A fitted model's guesses for materials that may not exist:

formula & space group & method & result \\
\hline
orthorhombic barium tantalum oxide Ba$_6$Ta$_2$O$_{11}$ & Ama2 & ML-DFT-r2SCAN & refractive index n 2.0 \\
rhombohedral strontium iron rhodium oxide Sr$_3$FeRhO$_6$ & R$\bar{3}$c & ML-r²SCAN+U & ρ 5.8 g/cm³ \\
rhombohedral intermetallic Ca$_3$Pt$_7$Ag$_2$ & R$\bar{3}$m & ML-DFT-r2SCAN & characteristic Debye temperature Θ 260 K \\
rhombohedral CaLa$_4$As$_3$Pd$_6$Au$_4$ & R3 & ML-DFT-r2SCAN & LSPR quality factor −ε′/ε″ (λ = 633 nm) 0.0 \\
orthorhombic cobalt germanide Co$_5$Ge$_2$ & Ibam & ML-DFT-r2SCAN & Debye temperature from the mean phonon frequency 362 K \\
orthorhombic Ag$_3$As (silver arsenide) & Pmm2 & ML-r²SCAN+rVV10 & Fermi-level density of states g(E$_F$) in the presence of SOC 0.27 per eV per atom \\
SrBi2O4 & Immm & ML-DFT-r2SCAN & summed IR intensity ΣI_IR 5916 km/mol \\
tetragonal intermetallic SrNiAu$_2$Al & I$\bar{4}$m2 & ML-DFT-r2SCAN & Poisson ratio 0.38 \\